compound	symmetry	functional	interband ε2 (0.5 eV)
tetragonal Sc₂IrPt₂	P4/mbm	ML-r2SCAN	56
MgPt2Cu	Fm-3m	ML-r2SCAN	29.6
tetragonal SrZn₂SnPd₃Pt₃	P4/nmm	ML-r2SCAN	65
trigonal Sc₉Ta₆Fe₅Rh₁₀	P3̄1c	ML-r2SCAN	73